According to ML-r²SCAN, tetragonal La2ScIr4Cr3 [P-4m2] has a bulk modulus B of 135 GPa. At the ML-r2SCAN+rVV10 level, hexagonal CsYMgTe3 [P6_322] shows a bulk modulus B of 26 GPa.